formula; symmetry; case; theory; remark; result
Sn2 Ta1; No. 70; -; ML-r2SCAN; -; mean linear CTE at 300 K 10.6 ppm/K
orthorhombic Sr2Si(001) on cubic InP(111)B, fit 2; -; -; ML-r2SCAN+rVV10 with HSE06 band edges; -; barrier height for holes going from Sr2Si to InP 0.63 eV
amorphous SiO2/HfO2 stack with an oxide layer whose cations are 50% mercury and 50% cesium; -; -; ML-r2SCAN; "a learned potential made the glass; this method failed a lab check; the HfO2 is largely crystalline"; ΔVT -1.659 V
amorphous SiO2/HfO2 stack with an oxide layer whose cations are 75% niobium and 25% tantalum; -; -; ML-r2SCAN; "a learned potential made the glass; this method failed a lab check; the HfO2 is largely crystalline"; ΔVT -0.232 V
Ru2 Sn3 Te3; No. 148; temperature: 300; ML-r2SCAN; -; mean κ_lat at 300 K with no phonon–isotope scattering (r2SCAN phonon BTE) 6.5 W m⁻¹ K⁻¹
B3 Br1 Ca4 Cl1 O12 Y3; No. 29; -; ML-HSE06; -; optical permittivity ε_opt 3.11
HfB2/Ge(001) Schottky junction; -; -; ML-r2SCAN; -; interfacial energy per unit area (γ_int) 2.09 J/m²
Pt6 Se1; No. 166; (10-11) face; ML-r2SCAN; -; surface formation energy 1.10 J/m²
Ba1 Ge4 O9; No. 188; -; ML-r2SCAN; -; mean linear CTE at 300 K 4.1 ppm/K
cubic ErNiSb(110) on tetragonal BaSe3(101); -; -; ML-r2SCAN+rVV10 with HSE06 band edges; 4f levels left out; barrier height for holes going from ErNiSb to BaSe3 1.06 eV
amorphous Ge14In8Se52Sn26; -; -; ML-r2SCAN+rVV10; a learned potential made the glass; ΔEf -0.30 eV per atom
Nd3Y5O12; P1; -; ML-r2SCAN; -; hole effective mass 6.1 mₑ
NiAl(110)/CrB-type VB(111); -; -; ML-r2SCAN+rVV10; this method failed a lab check; work of separation (WoS) 3.83 J/m²
Ti2ZnTe2Se9; C2/m; -; ML-r2SCAN+rVV10; -; estimated Eg 0.39 eV
Ga1 K3 P2; No. 72; -; ML-r2SCAN+rVV10; -; hole effective mass 2.10 mₑ
cubic CsF(100) on rock-salt NaH(100), fit 2; -; -; ML-r2SCAN+rVV10 with HSE06 band edges; -; barrier height for holes going from CsF to NaH -3.25 eV
LiV2Ga4PO12; R3; -; ML-r2SCAN; -; high-frequency dielectric constant ε∞ (r2SCAN) 4.16
cubic LaTe(100)/tetragonal CdAs2(110); -; -; ML-r2SCAN+rVV10 with HSE06 band edges; this method failed a lab check; ΦBn -0.02 eV
Li3 Se3 Y1; No. 198; (100) face; ML-r2SCAN+rVV10; -; ionization potential 5.43 eV
amorphous SiO2/HfO2 stack with an oxide layer whose cations are 75% beryllium and 25% holmium; -; -; ML-r2SCAN; "a learned potential made the glass; this method failed a lab check; the HfO2 is largely crystalline"; ΔVT -0.066 V
Au6 Ir2 Rh1 Zn24; No. 123; -; ML-r2SCAN; -; ħω_p 5.63 eV
Ti5Ge4; Pnma; (010) surface; ML-PBEsol; -; workfunction 5.02 eV
C24H16O4; No. 5; -; ML-r2SCAN+rVV10; -; hole effective mass 5.1 mₑ
Cr2 Ho2 O7; No. 88; -; ML-r2SCAN+U and HSE06; -; optical permittivity ε_opt 5.78